These calculated values have been blurred a little, so none is exact.

Estimated segregation energy (from the interior of In0.5Al0.5As) for Sn_Al or Sn_In at the In₀.₅Al₀.₅As/InP(001) interface (1.43×10¹⁴/cm²) (approximate HSE06 hybrid DFT): about 0.0 eV.
For a system consisting of Tiᵢ diffusion in lanthanum aluminum oxide (R3̄c, rhombohedral, +4 charge state) (remark: In r2SCAN a form with the displaced host atom further from the guest, or the host further rearranged, lies up to 0.3 eV below the lowest compact form), the approximate r2SCAN meta-GGA migration barrier (in all three dimensions) is about 2.13 eV.
Q: What is the approximate r2SCAN+rVV10 with HSE06 band edges conduction offset (film less substrate) for the BaSe(100)/AlP(110) heterointerface? A: 1.09 eV.
We report the approximate r2SCAN+rVV10 work of separation for the LiCl(100)/KMgF₃(100) interface as 0.29 J/m².
The entry for the BeTe(100)/SrBi₂Ta₂O₉(100) heterointerface records the approximate r2SCAN+rVV10 with HSE06 band edges valence offset (film less substrate) as about 2.08 eV.
Turning to Geᵢ diffusion in zirconium orthosilicate (I4₁/amd, zircon-type, +4 charge state) (remark: r2SCAN's barrier changed by +0.51 eV from the smaller supercell to the larger, so it may not be converged in the cell's size), the approximate HSE06 hybrid DFT migration barrier (along [0 0 1]) amounts to about 1.1 eV.
The approximate HSE06 hybrid DFT data give the migration barrier (in all three dimensions) for Fᵢ diffusion in zinc(II) selenide (F4̄3m, zinc-blende, -1 charge state) as about 1.5 eV.
[approximate dielectric-dependent hybrid with spin–orbit coupling] The electron barrier from the first layer into the second for KNbO3/PbSnO3 on LaScO3(001) (remark: this method failed a lab check: barrier for electrons) is 1.0 eV.
